All values below are estimates from a machine-learned model of what the named method would give, not calculations or measurements. Some random noise has been added.

For the segregation energy per atom (most stable interface position minus a position inside the semiconductor) for arsenic on a host lattice site located at the Si(100)/Zr<sub>0.9</sub>Al<sub>0.1</sub>O<sub>1.95</sub> boundary (remark: an idealized interface; a learned potential made the glass), the surrogate DFT-r2SCAN value is -0.55 eV.
For aluminum on the Ge sublattice at an interface site in the Sb/Ge(100) stack (remark: an idealized interface), surrogate DFT-r2SCAN gives the interface segregation energy as about -0.9 eV.
Property: interfacial segregation energy; system: tellurium on a host lattice site at the TiB/Si(110) interface (remark: an idealized interface); surrogate DFT-r2SCAN value: -2.11 eV.
Evaluating the interface segregation energy for interstitial carbon where Al<sub>0.7</sub>Ca<sub>0.3</sub>O<sub>1.35</sub> meets SiGe<sub>3</sub>(001) (remark: an idealized interface; a learned potential made the glass) with surrogate DFT-r2SCAN gives about -1.22 eV.
In the surrogate DFT-r2SCAN description of an interface between Lu and Si(100) containing one aluminum atom in place of a host Si atom (remark: an idealized interface), the segregation energy (dopant energy at the best interface site minus that inside the semiconductor) is -1.2 eV.
The table lists the surrogate DFT-r2SCAN bulk-to-interface transfer energy (dopant energy at the best interface site minus that in the semiconductor) for indium occupying one Si site at the interface of Si(100) with an overlayer of TaB<sub>2</sub> (AlB2 type) (remark: an idealized interface) as about -0.61 eV.
For the segregation energy (final minus initial energy as the dopant leaves the semiconductor interior for the best interface site) for the tin-on-Si substitution at the TiAl/Si(111) interface (remark: an idealized interface), the surrogate DFT-r2SCAN value is about -0.6 eV.
